Surrogate-model predictions

rock-salt InTe(110) on cubic Ca₃SnO(110) by estimated r²SCAN+rVV10 (remark: this method failed a lab check: work of separation) => ideal work of separation (W_sep) 1.22 J/m2
Ce(111)/TaN-terminated Ta₂N(112̄1) interface by estimated r²SCAN+rVV10 (remark: this method has passed no lab check, and failed one on pairs that react) => separation work 3.11 J/m2
P63/mmc La(0001) on P-6m2 MoP(10-10) by estimated r²SCAN+rVV10 => ideal work of separation (W_sep) 3.52 J/m2
P-3m1 La2O3(01-11) on Fm-3m CaF2(111) by estimated r²SCAN+rVV10 => ideal work of separation (W_sep) 0.96 J/m2
hexagonal V₂AlC(0001) on trigonal AlPO₄(0001) by estimated r²SCAN+rVV10 (remark: this method failed a lab check: work of separation) => ideal work of separation (W_sep) 2.35 J/m2
Pbcn W2C(010) on Fm-3m Co(111) by estimated r²SCAN+rVV10 => ideal work of separation (W_sep) 4.86 J/m2
Pm-3m HoHg(111) on I4/mmm WSi2(110) by estimated r²SCAN+rVV10 => ideal work of separation (W_sep) 2.86 J/m2
rutile IrO₂(101) on tetragonal Cs₂HgO₂(001) by estimated r²SCAN+rVV10 (remark: this method failed a lab check: work of separation) => ideal work of separation (W_sep) 0.54 J/m2